anti-PbCl2-type Cs₂S(100) on C-type Gd₂O₃(110)
functional: ML-r2SCAN+rVV10
remark: this method failed a lab check
W_sep: 0.60 J/m2

orthorhombic RuB₂(110) on cubic RuAl(111), coincidence cell 4
functional: ML-r2SCAN+rVV10
remark: this method failed a lab check
W_sep: 4.77 J/m2

Pnnm Zr2Se(010) on P-3m1 La2O3(0001), fit 2
functional: ML-r2SCAN+rVV10
remark: this method failed a lab check
W_sep: 1.63 J/m2

L10 NbIr(110) on rhombohedral Fe₂O₃(011̄2)
functional: ML-r2SCAN+rVV10
remark: this method failed a lab check
W_sep: 3.23 J/m2

tetragonal ZnCN₂(110) on hexagonal CdSe(101̄0)
functional: ML-r2SCAN+rVV10
remark: this method failed a lab check
W_sep: 0.45 J/m2

cubic HfN(100) on D88 Ti₅Si₃(0001)
functional: ML-r2SCAN+rVV10
remark: this method failed a lab check
W_sep: 2.85 J/m2

orthorhombic Na₂PtO₂(001) on orthorhombic CoAsS(010)
functional: ML-r2SCAN+rVV10
remark: this method failed a lab check
W_sep: 0.65 J/m2

tetragonal TmOI(001) on tetragonal Ga₂AsP(100) [zincblende (110)], coincidence cell 2
functional: ML-r2SCAN+rVV10
remark: this method failed a lab check
W_sep: 0.20 J/m2

I4/mmm In(101) on Fm-3m MgSe(100)
functional: ML-r2SCAN+rVV10
remark: this method failed a lab check
W_sep: 0.43 J/m2

orthorhombic ScAlN₂(100) [wurtzite (11-20)] on tetragonal ZrO₂(101)
functional: ML-r2SCAN+rVV10
remark: this method failed a lab check
W_sep: 2.13 J/m2

L10 MnPt(110) on rhombohedral Ba₂BiSbO₆(011̄2), coincidence cell 3
functional: ML-r2SCAN+rVV10
remark: this method failed a lab check
W_sep: 1.32 J/m2

cubic ZnSe(100) on trigonal SrMg₂Bi₂(0001)
functional: ML-r2SCAN+rVV10
remark: this method failed a lab check
W_sep: 0.90 J/m2

cubic Ir(111) on cubic SrTiO₃(100)
functional: ML-r2SCAN+rVV10
remark: this method failed a lab check
W_sep: 1.77 J/m2

NaCl-type LaBi(100) on cubic Y₂O₃(110)
functional: ML-r2SCAN+rVV10
remark: this method failed a lab check
W_sep: 0.85 J/m2

fcc Pt(111) on kesterite Cu₂ZnSnS₄(100)
functional: ML-r2SCAN+rVV10
remark: this method failed a lab check
W_sep: 2.20 J/m2

orthorhombic Ba₂ZnAs₂(010) on rock-salt LiF(100)
functional: ML-r2SCAN+rVV10
remark: this method failed a lab check
W_sep: 0.33 J/m2

I4/mmm Hf3Te2(001) on Fm-3m MgO(100)
functional: ML-r2SCAN+rVV10
remark: this method failed a lab check
W_sep: 0.36 J/m2

rhombohedral Sr₃P₂O₈(0001) on cubic AlSb(110)
functional: ML-r2SCAN+rVV10
remark: this method failed a lab check
W_sep: 0.24 J/m2

α-Al(100) on orthorhombic CaSc₂O₄(100)
functional: ML-r2SCAN+rVV10
remark: this method failed a lab check
W_sep: 0.93 J/m2

rhombohedral RbNdO₂(0001) on cubic ZrRu(110)
functional: ML-r2SCAN+rVV10
remark: this method failed a lab check
W_sep: 0.37 J/m2

F-43m SiGe(110) on 4H SiC(0001)A
functional: ML-r2SCAN+rVV10
remark: this method failed a lab check
W_sep: 3.35 J/m2

Fm-3m PtIn2(111) on P-4m2 InGaAs2(100) [zincblende (110)]
functional: ML-r2SCAN+rVV10
remark: this method failed a lab check
W_sep: 1.02 J/m2

P-6m2 MoP(0001) on P42/mnm MnO2(100)
functional: ML-r2SCAN+rVV10
remark: this method failed a lab check
W_sep: 4.04 J/m2

rhombohedral KPrTe₂(101̄4) on α-W(110), coincidence cell 2
functional: ML-r2SCAN+rVV10
remark: this method failed a lab check
W_sep: 1.64 J/m2

tetragonal MgSiAs₂(001) on orthorhombic FeP₂(001)
functional: ML-r2SCAN+rVV10
remark: this method failed a lab check
W_sep: 2.14 J/m2

Fm-3m Cu(100) on I4mm BaSrTi2O6(100) [perovskite (110)]
functional: ML-r2SCAN+rVV10
remark: this method failed a lab check
W_sep: 1.10 J/m2

cubic RuAl(110) on hexagonal NbSe₂(0001)
functional: ML-r2SCAN+rVV10
remark: this method failed a lab check
W_sep: 1.80 J/m2

tetragonal PbClF(001) on orthorhombic InS(010)
functional: ML-r2SCAN+rVV10
remark: this method failed a lab check
W_sep: 0.39 J/m2

monoclinic Ta₂Te₃(201̄) on hexagonal V₂AlC(0001)
functional: ML-r2SCAN+rVV10
remark: this method failed a lab check
W_sep: 1.96 J/m2

TiSi₂(010) [Cmcm] on tetragonal ZrO₂(001)
functional: ML-r2SCAN+rVV10
remark: this method failed a lab check
W_sep: 2.07 J/m2

Pa-3 PtAs2(110) on R-3m Bi(0001)
functional: ML-r2SCAN+rVV10
remark: this method failed a lab check
W_sep: 0.84 J/m2

tetragonal AgInS₂(101) on tetragonal ZnF₂(100)
functional: ML-r2SCAN+rVV10
remark: this method failed a lab check
W_sep: 0.63 J/m2